Estimates for ideal, clean interfaces

formula & functional & remark & W$_{sep}$ [J/m^2] \\
\hline
trigonal Co$_2$AlSi$_2$(0001)/tetragonal Sr$_2$TiO$_4$(001) stack & estimated r2SCAN+rVV10 & this method failed a lab check: work of separation & 1.2 \\
tetragonal Mn$_2$Au(001)/hexagonal MoP(10$\bar{1}$1) stack & estimated r2SCAN+rVV10 & - & 3.52 \\
Mg(0001) on top of PtSi(011) & estimated r2SCAN+rVV10 & this method has passed no lab check, and failed one on pairs that react & 1.97 \\
cubic Ba$_3$SnO(110)/rhombohedral B$_6$P(10$\bar{1}$1) stack & estimated r2SCAN+rVV10 & this method failed a lab check: work of separation & 1.53 \\
Ti(0001) on top of Hf-ended SrHfO$_3$(010) & estimated r2SCAN+rVV10 & this method failed a lab check: a work of adhesion's change between two substrates & 2.35 \\
CuAu-type NbIr(101)/monoclinic In$_6$S$_7$(001) stack & estimated r2SCAN+rVV10 & this method failed a lab check: work of separation & 2.39 \\
A15 W(110)/orthorhombic Sr$_2$Ta$_2$O$_7$(010) stack & estimated r2SCAN+rVV10 & this method failed a lab check: work of separation & 1.75 \\
I-4 Zr3Te(100) on P63mc MoN(10-10) & estimated r2SCAN+rVV10 & - & 3.27 \\